According to ML-r²SCAN with HSE06 band edges, Ta vacancy in TlTa3O9 (Pnma) (in the growth that favours it most) (remark: further charges may be stable) has an E$_{form}$ at the VBM (q = 0) of 7.23 eV.